{"compound": "orthorhombic AgTb2KPo4", "space_group": "No. 63", "method": "ML-r2SCAN+rVV10", "K_0 [GPa]": 34.3}